ReCa2Cs6N4 (P63) by ML-r2SCAN meta-GGA -> cohesion energy calculated with SO coupling 3.1 eV/atom
SrReON2 (I-4m2) by ML-r2SCAN meta-GGA -> degree of spin polarization of the current 9 %